Surrogate-model predictions

[surrogate HSE06] HfZrO4 in Pc, interstitial Li beside La in place of one Hf atom, an ordered alloy (remark: shallow levels aren't counted): +1/0 charge-state transition energy above the VBM = 0.62 eV
[surrogate HSE06] ZB InP, Ga on P's site next to S on P's site (remark: shallow levels aren't counted): 0/-1 charge-state transition energy above the VBM = 0.88 eV
[ML-predicted HSE06] cubic GaP, one Zn atom in place of a host Ga atom directly beside the La-on-Ga substitution (remark: shallow levels aren't counted): ε(0/-1) − E_V = 0.13 eV
[estimated HSE06] monoclinic ZrO2 in P21/c, interstitial Cu next to interstitial K (remark: shallow levels aren't counted): location of ε(+3/+2) above the valence band edge = 2.12 eV
[surrogate HSE06] monoclinic HfO2, extra, interstitial N atom beside Sn at a Hf site (remark: shallow levels aren't counted): position of the +1/-1 level above the VBM = 2.56 eV
[ML-HSE06] InGaZnO4 in P2/m, complex of P at a Ga site and Te at an O site, an ordered alloy (remark: shallow levels aren't counted): ε(+5/+4) above the valence band maximum = 0.04 eV
[surrogate HSE06] zinc-blende ZnSe, Cd_Zn-F_Se complex (remark: shallow levels aren't counted): ε(+1/-1) − E_V = 2.19 eV
[estimated HSE06] beta-Si3N4, P on Si's site next to interstitial Mn (remark: shallow levels aren't counted): transition level above valence band (+1/0) = 2.95 eV
[ML-estimated HSE06] zinc-blende GaAs, substitutional F on the As site as a nearest neighbour of Mg occupying one Ga site (remark: shallow levels aren't counted): transition level above valence band (+1/0) = 0.95 eV
[ML-HSE06] tetragonal GeO2, Be_Ge substitutional defect and one Na atom in place of a host Ge atom on neighbouring sites (remark: shallow levels aren't counted): -1/-2 level relative to the VBM = 1.55 eV
[estimated HSE06] bixbyite Sc2O3, hafnium atom occupying a scandium site paired with a Si_Sc substitution (remark: shallow levels aren't counted): 0/-2 thermodynamic level (from VBM) = 5.35 eV
[ML-HSE06] sinoite (Si2N2O), boron replacing a silicon atom paired with tellurium substituting for nitrogen (remark: shallow levels aren't counted): transition level for 0/-2 relative to the VBM = 5.86 eV
[ML-predicted HSE06] alpha-quartz SiO2 in P3221, Sr_Si-Y_Si pair (remark: shallow levels aren't counted): ε(-1/-2) referenced to the valence band edge = 3.82 eV
[surrogate HSE06] bulk hexagonal BN, Ti_B substitution paired with an extra, interstitial sodium atom (remark: shallow levels aren't counted): energy of the 0/-1 transition above the valence band top = 5.53 eV
[ML-HSE06] bixbyite Y2O3, one Ga atom in place of a host O atom paired with B substituting for Y at nearest-neighbour distance (remark: shallow levels aren't counted): transition level above valence band (+3/+1) = 2.82 eV
[ML-predicted HSE06] alpha-Al2O3 in R-3c, Cd substituting for Al beside substitutional Be on the Al sublattice (remark: shallow levels aren't counted): position of the +2/+1 level above the VBM = 0.15 eV